{"compound": "amorphous titanium bismuth silicon oxide (Bi/(Ti+Bi+Si) = 0.33, Si/(Ti+Bi+Si) = 0.22)", "method": "ML-r2SCAN", "remark": "a learned potential made the glass", "static dielectric constant": 21.0}
{"compound": "P63cm GdInO3(11-20) on R-3m AgScO2(0001)", "method": "ML-r2SCAN+rVV10 with HSE06 band edges", "remark": "4f levels left out", "valence offset (film less substrate) [eV]": -1.62}
{"compound": "tetragonal Ga2SiTe", "space_group": "I-42d, #122", "system": "neutral vacant Te site, Te-rich conditions", "method": "ML-r2SCAN", "formation energy [eV]": 3.41}
{"compound": "amorphous silicon magnesium oxide (Si0.92Mg0.08O1.92)", "method": "ML-r2SCAN", "remark": "a learned potential made the glass", "static dielectric constant": 4.20}
{"compound": "hexagonal hafnium boride HfB2", "space_group": "P6/mmm, #191", "method": "ML-r2SCAN, quasi-harmonic to first order", "mean linear thermal expansion at 300 K by r2SCAN [10⁻⁶/K]": 5.0}
{"compound": "triclinic cadmium antimonide CdSb", "space_group": "P1, #1", "method": "ML-HSE06", "predicted band gap [eV]": 0.34}
{"compound": "Sr2Si5N8", "space_group": "Pmn21", "method": "ML-r2SCAN", "electronic permittivity by r2SCAN": 4.24}
{"compound": "monoclinic zirconium tin oxide ZrSnO4", "space_group": "P2/c, #13", "system": "neutral vacant O site, O-rich conditions", "method": "ML-HSE06", "formation energy [eV]": 4.48}
{"compound": "trigonal Ag2ZnGeTe4", "space_group": "P3m1, #156", "method": "ML-HSE06+D3", "predicted band gap [eV]": 0.00}
{"compound": "rhombohedral lanthanum cadmium nickel oxide La2CdNiO6", "space_group": "R-3, #148", "method": "ML-r2SCAN+U", "predicted band gap [eV]": 1.36}
{"compound": "calcium titanate (010) (Pnma)/K2HgO2(001) (I4/mmm) heterostructure", "method": "ML-r2SCAN+rVV10 with HSE06 band edges", "valence offset (film less substrate) [eV]": 0.93}
{"compound": "orthorhombic potassium gold silicide K3AuSi4", "space_group": "Pmmn, #59", "system": "temperature: 300", "method": "ML-r2SCAN", "mean lattice thermal conductivity with one isotope of each element at 300 K by the Boltzmann equation in r2SCAN [W/(m K)]": 0.86}
{"compound": "orthorhombic BaAl2Te2S2", "space_group": "Cccm, #66", "method": "ML-r2SCAN+rVV10", "bulk modulus [GPa]": 29.3}
{"compound": "film of V3Sb(111) (Pm-3n) on CuAl(11-2) (C2/m)", "method": "ML-r2SCAN+rVV10", "remark": "this method failed a lab check", "work of separation [J/m²]": 3.95}
{"compound": "monoclinic Na2Li4AsPO8", "space_group": "P2_1, #4", "method": "ML-r2SCAN", "static dielectric constant": 6.46}
{"compound": "orthorhombic Sr2SiO4", "space_group": "Imma, #74", "method": "ML-r2SCAN", "static dielectric constant": 11.9}